These calculated values have been blurred a little, so none is exact

Compound & Symmetry & Case & Functional & Remark & Result \\
\hline
β-Ga2O3 & C2/m & In on Ga's site next to N on O's site & approximate HSE06 & - & binding energy associated with In_Ga(0) + N_O(+1) → In_Ga–N_O(+1) -0.44 eV \\
Hf0.5Zr0.5O2 in hafnia's polar orthorhombic form, with Hf and Zr in alternate (001) planes & - & N_O substitutional defect directly beside the Sc-on-Hf substitution & approximate HSE06 & - & charge-conserving binding energy for N_O(+3) + Sc_Hf(-1) → N_O–Sc_Hf(+2) 1.31 eV \\
beta-Si3N4 & - & H_i interstitial beside silicon on the nitrogen site & approximate HSE06 & - & association energy for Si_N(-1) + H_i(+1) → Si_N–H_i(0) 2.08 eV \\
zircon, ZrSiO4 & - & P_Si-Y_Zr pair & approximate HSE06 & - & energy gain upon P_Si(+1) + Y_Zr(-1) → P_Si–Y_Zr(0) 0.83 eV \\
zinc-blende InP & - & Mg at an In site beside Cd substituting for In & approximate HSE06 & the host may rearrange around Cd_In–Mg_In(0) & neutral-state association energy 0.32 eV \\
quartz-type GeO2 & - & Al on Ge's site next to a vacancy of O & approximate HSE06 & - & binding energy (positive if they attract) (Fermi level at mid-gap) 0.94 eV \\
monoclinic HfO2 & - & nearest-neighbor pair of a vacancy on the Hf site and Sn in place of one Hf atom & approximate HSE06 & some electrons of Sn_Hf–v_Hf(-6) may be the host's own; Sn_Hf–v_Hf(-6) may not be converged; Sn_Hf–v_Hf can rearrange into a lower defect; the host may rearrange around Sn_Hf–v_Hf(-6); v_Hf(-4) may not be converged & energy lowering upon pairing, Sn_Hf(-2) + v_Hf(-4) → Sn_Hf–v_Hf(-6) -0.74 eV \\
wurtzite ZnO & - & nearest-neighbour configuration of In at a site normally held by Zn and substitutional Cu on the Zn site & approximate HSE06 & - & binding energy, neutral complex from neutral partners 0.27 eV \\
zinc-blende SiGe & F-43m & B on Ge's site next to interstitial O, an ordered alloy & approximate HSE06 & - & pair binding energy (B_Ge(-1) + O_i(0) → B_Ge–O_i(-1)) 0.49 eV \\
h-BN & P63/mmc & 1NN complex of Mg occupying one B site with one B atom in place of a host N atom & approximate HSE06 & - & binding energy (positive if they attract) (B_N(0) + Mg_B(-1) → B_N–Mg_B(-1)) 2.16 eV \\
silicon & - & Pt on Si's site next to interstitial O & approximate HSE06 & - & charge-conserving binding energy for Pt_Si(-1) + O_i(0) → Pt_Si–O_i(-1) 0.89 eV \\
wurtzite GaN & P63mc & nearest-neighbor pair of interstitial F and substitutional Cd on the Ga sublattice & approximate HSE06 & Cd_Ga–F_i can rearrange into a lower defect; F_i can rearrange into a lower defect & association energy for Cd_Ga(-1) + F_i(+1) → Cd_Ga–F_i(0) 0.25 eV \\
bixbyite In2O3 & - & complex of Si substituting for In and an extra, interstitial H atom & approximate HSE06 & - & neutral-state association energy -0.02 eV \\
cubic CaF2 & - & complex of the O-on-F substitution and the Ca vacancy at nearest-neighbour separation & approximate HSE06 & the host may rearrange around O_F–v_Ca(-1); O_F–v_Ca can rearrange into a lower defect; the host may rearrange around O_F(+1) & defect-pair binding energy for O_F(+1) + v_Ca(-2) → O_F–v_Ca(-1) 1.63 eV \\
alpha-quartz SiO2 & P3221 & vacancy of Si next to interstitial H & approximate HSE06 & - & stabilization energy of the pair in v_Si(0) + H_i(+1) → v_Si–H_i(+1) 1.3 eV \\
monoclinic ZrO2 & - & nearest-neighbor pair of La replacing a Zr atom and Hf replacing a Zr atom & approximate HSE06 & the host may rearrange around La_Zr(+2) & defect-pair binding energy for Hf_Zr(0) + La_Zr(+2) → Hf_Zr–La_Zr(+2) 0.21 eV \\
3C-SiC & - & C_Si-V_Si complex & approximate HSE06 & C_Si–v_Si can rearrange into a lower defect; v_Si can rearrange into a lower defect & binding energy in the neutral charge state 1.12 eV \\
bixbyite Y2O3 & - & nearest-neighbor pair of N in place of one O atom and Hf at an Y site & approximate HSE06 & Hf_Y–N_O(+5) may not be converged & binding energy (positive if they attract) (Fermi level at the host's own trapped hole's level) -1.02 eV \\
2H-AlN & - & Be occupying one Al site paired with a vacant Al site at nearest-neighbour distance & approximate HSE06 & Be_Al–v_Al can rearrange into a lower defect; v_Al can rearrange into a lower defect & binding energy of the -3 complex -0.63 eV \\
crystalline InGaZnO4, with Ga and Zn ordered in rows & - & F_O substitutional defect in the first coordination shell of interstitial F & approximate HSE06 & F_i can rearrange into a lower defect & pair binding energy at total charge 0 0.82 eV \\
cubic GaSb & - & one Ga atom in place of a host Sb atom immediately neighbouring one Ga atom in place of a host Sb atom & approximate HSE06 & Ga_Sb(-1) may not be converged & pair binding energy at total charge -3 -0.28 eV \\
cubic GaAs & - & Cu_Ga-Zn_Ga pair & approximate HSE06 & - & binding energy of the complex formed via Cu_Ga(0) + Zn_Ga(-1) → Cu_Ga–Zn_Ga(-1) 0.51 eV \\
hafnon, HfSiO4 & - & nearest-neighbour pair of the Ti-on-Hf substitution and a vacancy left by a missing Si atom & approximate HSE06 & Ti_Hf–v_Si(0) can rearrange into a lower defect; the host may rearrange around Ti_Hf–v_Si(0); Ti_Hf–v_Si can rearrange into a lower defect; v_Si(0) can rearrange into a lower defect; v_Si can rearrange into a lower defect & neutral-state association energy 0.09 eV \\
corundum (Al2O3) & - & one Zn atom in place of a host Al atom adjacent to Zn substituting for Al & approximate HSE06 & - & pair binding energy at total charge +1 0.27 eV \\